Estimates for ideal, clean interfaces

At the estimated r2SCAN+rVV10 level, Pm-3m Cu3Au(111) on P-421m BaTe3(100) (remark: this method failed a lab check: work of separation) shows an ideal work of separation of 1.3 J m-2.

According to estimated r2SCAN+rVV10, I4/mmm Pa(110) on F-43m GaP(110) (remark: this method failed a lab check: work of separation) has an ideal work of separation of 2.4 J m-2.

According to estimated r2SCAN+rVV10, Fm-3m Co(110) on R-3c AlF3(10-11) (remark: this method failed a lab check: work of separation) has an ideal work of separation of 0.7 J m-2.

According to estimated r2SCAN+rVV10, the Rb2Se(110)/Cu2GeSe3(010) interface has an ideal work of separation of 0.6 J m-2.

According to estimated r2SCAN+rVV10, the V3Sn(111)/CaIn2P2(0001) interface (remark: this method failed a lab check: work of separation) has an ideal work of separation of 3 J m-2.

At the estimated r2SCAN+rVV10 level, I4/mmm WSi2(001) on P-6m2 NbN(10-12) shows an ideal work of separation of 4 J m-2.

According to estimated r2SCAN+rVV10, the Sr(0001)/HoHg(111) interface has an ideal work of separation of 1.5 J m-2.

At the estimated r2SCAN+rVV10 level, Cu3Au(111) on a Ca-terminated CaSnO3(010) substrate (remark: this method failed a lab check: a work of adhesion's change between two substrates) shows an ideal work of separation of 1 J m-2.